compound & space group & method & result \\
\hline
Ba2OsN4 & P21/m, #11 & ML-r2SCAN & hole mass 5.9 m_e \\
Li2SrMgBr6 & R-3 & ML-r2SCAN+rVV10 & hole mass 2.30 m_e \\
Rb5Nb3OF18 & I4cm & ML-r2SCAN & hole mass 36 m_e \\
Ba3Tm2O6 & I4/mmm & ML-r2SCAN & hole mass 1.69 m_e \\
RbPdGaO4 & Imma & ML-r2SCAN & hole mass 2.69 m_e \\
BaPdO3 & Pnma, #62 & ML-r2SCAN+rVV10, without spin-orbit coupling, averaged at 300 K, over all directions & mean hole mass 3.8 mₑ \\
NdBi(BO3)2 & R-3, #148 & ML-r2SCAN & hole mass 2.12 m_e \\
Pr(SO4)Cl & P21/c, #14 & ML-r2SCAN & hole mass 2.61 m_e \\
CsNp2O6 & P-1, #2 & ML-r2SCAN & hole mass 22.4 m_e \\
BaCa4Mg4Br18 & P-43m, #215 & ML-r2SCAN+rVV10 & hole mass 5.3 m_e \\
Cs2Mg3GeAs4 & C222, #21 & ML-r2SCAN+rVV10 & hole mass 0.80 m_e \\
Cs2KInF6 & C2/c, #15 & ML-r2SCAN & hole mass 14.3 m_e \\
Mn3ZnCo2F18 & P21 & ML-r2SCAN+U & hole mass 15.2 m_e \\
PtP4F12 & I-43m & ML-r2SCAN+rVV10 & hole mass 6.8 m_e \\
(H3O)2B2O2N8 & C2/m & ML-r2SCAN+rVV10 & hole mass 3.9 m_e \\
Al5Nb3O12 & Cmcm & ML-r2SCAN+rVV10 & hole mass 1.84 m_e \\
C23H18Cu2N12 & P1 & ML-r2SCAN+rVV10 & hole mass 9.5 m_e \\
Fr3Rb12As2S2Br17 & P1, #1 & ML-r2SCAN+rVV10 & hole mass 24.4 m_e \\
Zr8Ta8P3N21 & R-3, #148 & ML-r2SCAN & hole mass 0.98 m_e \\
Sm2As4O9 & P-1 & ML-r2SCAN, averaged at 300 K, over all directions & mean hole mass 3.4 mₑ \\
Cs2Ag2CdCl6 & P-1, #2 & ML-r2SCAN+rVV10 & hole mass 2.58 m_e \\
ScGaO3 & Pnma, #62 & ML-r2SCAN+U & hole mass 2.27 m_e \\
NaMgSnMo2PS6 & P-1, #2 & ML-r2SCAN+rVV10 & hole mass 1.26 m_e \\
KBiNb4O4F16 & Pnn2, #34 & ML-r2SCAN & hole mass 11.2 m_e \\